Task: estimate the ML-r²SCAN+rVV10 result for Ti-terminated tetragonal perovskite-structured PbTiO3(100) covered by La(111) (remark: this method failed a lab check).
Answer: work of separation W_sep 2.48 J/m2